Machine-learning estimates, not calculations

Calculations on Fm-3m VN(100) on Pm-3m CuAu3(111) with surrogate r²SCAN+rVV10 yield a work of separation of 1.48 J/m².
With surrogate r²SCAN+rVV10, we obtain for LaNi2(100) on lithium(110) a work of separation of 1.52 J/m².
With surrogate r²SCAN+rVV10, we obtain for zinc chromite (100) on neodymium scandate (101) a work of separation of 2.83 J/m².
With surrogate r²SCAN+rVV10, we obtain for Hf5Si3(10-10) on La3TaO7(001) (remark: this method failed a lab check: work of separation) a work of separation of 1.97 J/m².
With surrogate r²SCAN+rVV10, we obtain for hexagonal lanthanum(0001) on sodium nitrate (0001) (remark: this method failed a lab check: work of separation) a work of separation of 3.52 J/m².
With surrogate r²SCAN+rVV10, we obtain for vanadium(100) on magnesium iodide (0001) (remark: this method failed a lab check: work of separation) a work of separation of 0.39 J/m².
Calculations on platinum digermanide (110) on titanium(10-11) with surrogate r²SCAN+rVV10 yield a work of separation of 3.46 J/m².
Calculations on copper monotelluride (001) on zinc fluoride (110) with surrogate r²SCAN+rVV10 (remark: this method failed a lab check: work of separation) yield a work of separation of 0.27 J/m².
With surrogate r²SCAN+rVV10, we obtain for IrGe(001) on LaNi2(111) a work of separation of 3.16 J/m².
With surrogate r²SCAN+rVV10, we obtain for magnesium aluminate (110) on HoAuSn(110) a work of separation of 1.55 J/m².
With surrogate r²SCAN+rVV10, we obtain for P4/nmm LaOF(001) on Fd-3m Ge(100) a work of separation of 0.89 J/m².
With surrogate r²SCAN+rVV10, we obtain for indium(110) on calcium selenide (100) (remark: this method failed a lab check: work of separation) a work of separation of 0.44 J/m².
Calculations on Cu3Al(100) on CoPt(100) with surrogate r²SCAN+rVV10 yield a work of separation of 3.65 J/m².
Calculations on cubic tantalum nitride (100) on InGaSb2(100) [zincblende (110)] with surrogate r²SCAN+rVV10 (remark: this method failed a lab check: work of separation) yield a work of separation of 1.12 J/m².
Calculations on P63/mmc Ru(10-11) on Pm-3m Ca3PN(100) with surrogate r²SCAN+rVV10 (remark: this method failed a lab check: work of separation) yield a work of separation of 2.14 J/m².
Calculations on Cmmm Ta5B6(010) on F-43m GaAs(110) with surrogate r²SCAN+rVV10 (remark: this method failed a lab check: work of separation) yield a work of separation of 2.05 J/m².